# Learned estimates of DFT results (not simulated directly)

[an ML model of a dielectric-dependent hybrid + spin-orbit coupling] KNbO₃/Y₀.₅Bi₀.₅ScO₃ heterostructure, coherently strained to (001)-oriented Ba₀.₅Sr₀.₅TiO₃ (remark: this method failed a lab check): valence-band edge of KNbO₃ above that of Y₀.₅Bi₀.₅ScO₃ = -0.90 eV
[an ML model of a dielectric-dependent hybrid + spin-orbit coupling] AgTa₀.₅Nb₀.₅O₃/KTaO₃ heterostructure, coherently strained to (001)-oriented SrTiO₃ (remark: this method failed a lab check): valence-band edge of AgTa₀.₅Nb₀.₅O₃ above that of KTaO₃ = 0.95 eV
[an ML model of a dielectric-dependent hybrid + spin-orbit coupling] NaTaO₃/Ba₀.₅Sr₀.₅Hf₀.₂₅Ti₀.₇₅O₃ heterostructure, coherently strained to (001)-oriented NaTaO₃ (remark: this method failed a lab check): valence-band edge of NaTaO₃ above that of Ba₀.₅Sr₀.₅Hf₀.₂₅Ti₀.₇₅O₃ = -0.50 eV
[an ML model of a dielectric-dependent hybrid + spin-orbit coupling] SrZrO₃/Sr₀.₅Pb₀.₅HfO₃ heterostructure, coherently strained to (001)-oriented KTa₀.₂₅Nb₀.₇₅O₃ (remark: this method failed a lab check): valence-band edge of SrZrO₃ above that of Sr₀.₅Pb₀.₅HfO₃ = -1.21 eV
[an ML model of a dielectric-dependent hybrid + spin-orbit coupling] PbTiO₃/YScO₃ heterostructure, coherently strained to (001)-oriented SrHf₀.₇₅Ti₀.₂₅O₃ (remark: this method failed a lab check): valence-band edge of PbTiO₃ above that of YScO₃ = 1.07 eV
[an ML model of a dielectric-dependent hybrid + spin-orbit coupling] SrSnO₃/SrZrO₃ heterostructure, coherently strained to (001)-oriented BiScO₃ (remark: this method failed a lab check): valence-band edge of SrSnO₃ above that of SrZrO₃ = -0.13 eV
[an ML model of a dielectric-dependent hybrid + spin-orbit coupling] BaTiO₃/LaAlO₃ heterostructure, coherently strained to (001)-oriented SrTiO₃ (remark: this method failed a lab check): valence-band edge of BaTiO₃ above that of LaAlO₃ = 0.26 eV
[an ML model of a dielectric-dependent hybrid + spin-orbit coupling] KNbO3/BaHf0.75Ge0.25O3 on LaScO3(001) (remark: this method failed a lab check): valence-band edge of KNbO₃ above that of BaHf₀.₇₅Ge₀.₂₅O₃ = 0.45 eV
[an ML model of a dielectric-dependent hybrid + spin-orbit coupling] K₀.₅Na₀.₅TaO₃/PbTiO₃ heterostructure, coherently strained to (001)-oriented KTa₀.₅Sb₀.₅O₃ (remark: this method failed a lab check): valence-band edge of K₀.₅Na₀.₅TaO₃ above that of PbTiO₃ = -1.22 eV
[an ML model of a dielectric-dependent hybrid + spin-orbit coupling] Ba0.5Hg0.5TiO3/NaSbO3 on LSAT(001) (remark: this method failed a lab check): valence-band edge of Ba₀.₅Hg₀.₅TiO₃ above that of NaSbO₃ = 1.80 eV
[an ML model of a dielectric-dependent hybrid + spin-orbit coupling] SrHf₀.₂₅Ti₀.₇₅O₃/BiScO₃ heterostructure, coherently strained to (001)-oriented AgNbO₃ (remark: this method failed a lab check): valence-band edge of SrHf₀.₂₅Ti₀.₇₅O₃ above that of BiScO₃ = -0.94 eV
[an ML model of a dielectric-dependent hybrid + spin-orbit coupling] CaZrO3/La0.5Y0.5ScO3 on Ba0.5Sr0.5Zr0.75Sn0.25O3(001) (remark: this method failed a lab check): valence-band edge of CaZrO₃ above that of La₀.₅Y₀.₅ScO₃ = -0.50 eV
[an ML model of a dielectric-dependent hybrid + spin-orbit coupling] β-Al1.25Ga0.75O3/β-Al1.5In0.25Ga0.25O3 on β-Ga2O3(001) (remark: this method failed a lab check): valence-band edge of β-Al₁.₂₅Ga₀.₇₅O₃ above that of β-Al₁.₅In₀.₂₅Ga₀.₂₅O₃ = 0.09 eV
[an ML model of a dielectric-dependent hybrid + spin-orbit coupling] Y0.5Bi0.5GaO3/LaScO3 on PrScO3(001) (remark: this method failed a lab check): valence-band edge of Y₀.₅Bi₀.₅GaO₃ above that of LaScO₃ = 0.84 eV
[an ML model of a dielectric-dependent hybrid + spin-orbit coupling] PbSnO3/KTa0.75Sb0.25O3 on LaSc0.5In0.5O3(001) (remark: this method failed a lab check): valence-band edge of PbSnO₃ above that of KTa₀.₇₅Sb₀.₂₅O₃ = 0.61 eV
[an ML model of a dielectric-dependent hybrid + spin-orbit coupling] Ca₀.₅Pb₀.₅Zr₀.₇₅Sn₀.₂₅O₃/Sr₀.₅Pb₀.₅HfO₃ heterostructure, coherently strained to (001)-oriented CaSn₀.₂₅Ti₀.₇₅O₃ (remark: this method failed a lab check): valence-band edge of Ca₀.₅Pb₀.₅Zr₀.₇₅Sn₀.₂₅O₃ above that of Sr₀.₅Pb₀.₅HfO₃ = 0.19 eV
[an ML model of a dielectric-dependent hybrid + spin-orbit coupling] β-(In₀.₁₂₅Ga₀.₈₇₅)₂O₃/β-Al₁.₂₅In₀.₅Ga₀.₂₅O₃ heterostructure, coherently strained to (001)-oriented β-Al₀.₂₅Ga₁.₇₅O₃ (remark: this method failed a lab check): valence-band edge of β-In₀.₂₅Ga₁.₇₅O₃ above that of β-Al₁.₂₅In₀.₅Ga₀.₂₅O₃ = 0.11 eV
[an ML model of a dielectric-dependent hybrid + spin-orbit coupling] SrSnO3/KTaO3 on BiLuO3(001) (remark: this method failed a lab check): valence-band edge of SrSnO₃ above that of KTaO₃ = -0.52 eV
[an ML model of a dielectric-dependent hybrid + spin-orbit coupling] LaLuO₃/LaYO₃ heterostructure, coherently strained to (001)-oriented PrScO₃ (remark: this method failed a lab check): valence-band edge of LaLuO₃ above that of LaYO₃ = 0.37 eV
[an ML model of a dielectric-dependent hybrid + spin-orbit coupling] BaSn0.5Ge0.5O3/LaInO3 on SrHf0.5Sn0.5O3(001) (remark: this method failed a lab check): valence-band edge of BaSn₀.₅Ge₀.₅O₃ above that of LaInO₃ = -0.25 eV
[an ML model of a dielectric-dependent hybrid + spin-orbit coupling] KNbO₃/Sr₀.₅Pb₀.₅ZrO₃ heterostructure, coherently strained to (001)-oriented Sr₀.₅Pb₀.₅HfO₃ (remark: this method failed a lab check): valence-band edge of KNbO₃ above that of Sr₀.₅Pb₀.₅ZrO₃ = -0.55 eV
[an ML model of a dielectric-dependent hybrid + spin-orbit coupling] SrZr₀.₂₅Sn₀.₇₅O₃/Ba₀.₅Sr₀.₅ZrO₃ heterostructure, coherently strained to (001)-oriented Sr₀.₅Ca₀.₅Sn₀.₇₅Ge₀.₂₅O₃ (remark: this method failed a lab check): valence-band edge of SrZr₀.₂₅Sn₀.₇₅O₃ above that of Ba₀.₅Sr₀.₅ZrO₃ = -0.22 eV
[an ML model of a dielectric-dependent hybrid + spin-orbit coupling] BaSnO₃/LaScO₃ heterostructure, coherently strained to (001)-oriented SrSnO₃ (remark: this method failed a lab check): valence-band edge of BaSnO₃ above that of LaScO₃ = -0.62 eV
[an ML model of a dielectric-dependent hybrid + spin-orbit coupling] PbHf0.75Sn0.25O3/K0.5Na0.5TaO3 on KTaO3(001) (remark: this method failed a lab check): valence-band edge of PbHf₀.₇₅Sn₀.₂₅O₃ above that of K₀.₅Na₀.₅TaO₃ = 0.80 eV
[an ML model of a dielectric-dependent hybrid + spin-orbit coupling] CaTiO3/AgTaO3 on NaNbO3(001) (remark: this method failed a lab check): valence-band edge of CaTiO₃ above that of AgTaO₃ = -0.66 eV
[an ML model of a dielectric-dependent hybrid + spin-orbit coupling] Ba₀.₅Sr₀.₅HfO₃/BaSnO₃ heterostructure, coherently strained to (001)-oriented KNbO₃ (remark: this method failed a lab check): valence-band edge of Ba₀.₅Sr₀.₅HfO₃ above that of BaSnO₃ = 0.20 eV
[an ML model of a dielectric-dependent hybrid + spin-orbit coupling] β-Al₀.₅In₀.₅GaO₃/β-Al₀.₂₅In₀.₅Ga₁.₂₅O₃ heterostructure, coherently strained to (010)-oriented β-Al₀.₅Ga₁.₅O₃ (remark: this method failed a lab check): valence-band edge of β-Al₀.₅In₀.₅GaO₃ above that of β-Al₀.₂₅In₀.₅Ga₁.₂₅O₃ = 0.07 eV
[an ML model of a dielectric-dependent hybrid + spin-orbit coupling] BaTiO₃/Sr₀.₅Pb₀.₅Hf₀.₇₅Sn₀.₂₅O₃ heterostructure, coherently strained to (001)-oriented Ba₀.₅Pb₀.₅HfO₃ (remark: this method failed a lab check): valence-band edge of BaTiO₃ above that of Sr₀.₅Pb₀.₅Hf₀.₇₅Sn₀.₂₅O₃ = -0.17 eV
[an ML model of a dielectric-dependent hybrid + spin-orbit coupling] Ba₀.₅Pb₀.₅HfO₃/KNbO₃ heterostructure, coherently strained to (001)-oriented K₀.₅Na₀.₅TaO₃ (remark: this method failed a lab check): valence-band edge of Ba₀.₅Pb₀.₅HfO₃ above that of KNbO₃ = 0.67 eV
[an ML model of a dielectric-dependent hybrid + spin-orbit coupling] β-Ga2O3/β-Al0.25Ga1.75O3 on β-Al1.25In0.25Ga0.5O3(−201) (remark: this method failed a lab check): valence-band edge of β-Ga₂O₃ above that of β-Al₀.₂₅Ga₁.₇₅O₃ = 0.02 eV
[an ML model of a dielectric-dependent hybrid + spin-orbit coupling] AgNbO₃/NaTa₀.₂₅Sb₀.₇₅O₃ heterostructure, coherently strained to (001)-oriented SrTiO₃ (remark: this method failed a lab check): valence-band edge of AgNbO₃ above that of NaTa₀.₂₅Sb₀.₇₅O₃ = 1.55 eV
[an ML model of a dielectric-dependent hybrid + spin-orbit coupling] β-(In₀.₂₅Ga₀.₇₅)₂O₃/β-Ga₂O₃ heterostructure, coherently strained to (2̄01)-oriented β-Al₀.₇₅Ga₁.₂₅O₃ (remark: this method failed a lab check): valence-band edge of β-In₀.₅Ga₁.₅O₃ above that of β-Ga₂O₃ = 0.37 eV